Within ML-r²SCAN, Cs₂SO₃ in P-3m1 is found to have a maximum ω_LO(Γ) of 1026 1/cm.
Within ML-r²SCAN, Ag₂HfSi₂O₇ in P-1 is found to have a maximum ω_LO(Γ) of 1114 1/cm.
Within ML-r²SCAN, InRhF6 in R-3 is found to have a maximum ω_LO(Γ) of 633 1/cm.
Within ML-r²SCAN, MgZnNi₆O₈ in Cmmm is found to have a maximum ω_LO(Γ) of 597 1/cm.
NaScP₂O₇ in P2₁/c was studied in ML-r²SCAN, where its maximum ω_LO(Γ) equals 1266 1/cm.
CsHo₂CuSe₄ in Cmcm was studied in ML-r2SCAN+rVV10, where its maximum ω_LO(Γ) equals 219 1/cm.
BaPF₅ in P-1 was studied in ML-r²SCAN, where its maximum ω_LO(Γ) equals 797 1/cm.
Sc₂MgVO₆ in P2₁/c was studied in ML-r2SCAN+U, where its maximum ω_LO(Γ) equals 760 1/cm.
Within ML-r²SCAN, PbSn₃O₈ in P1 is found to have a maximum ω_LO(Γ) of 711 1/cm.
Within ML-r2SCAN+rVV10, ordered In₀.₈₇₅Ga₀.₁₂₅P in F-43m is found to have a maximum ω_LO(Γ) of 351 1/cm.
Within ML-r2SCAN+U, MnVO4 in P2/c is found to have a maximum ω_LO(Γ) of 816 1/cm.
Cs₂Se₃ in Cmc2₁ was studied in ML-r2SCAN+rVV10, where its maximum ω_LO(Γ) equals 258 1/cm.
Within ML-r²SCAN, SrHf2O5 in C2/m is found to have a maximum ω_LO(Γ) of 816 1/cm.
Within ML-r²SCAN, MgFeF5 in Fmm2 is found to have a maximum ω_LO(Γ) of 681 1/cm.
CsInSe₂ in R-3m was studied in ML-r²SCAN, where its maximum ω_LO(Γ) equals 200 1/cm.
Cu₃NbS₂Se₂ in Cmm2 was studied in ML-r2SCAN+rVV10, where its maximum ω_LO(Γ) equals 428 1/cm.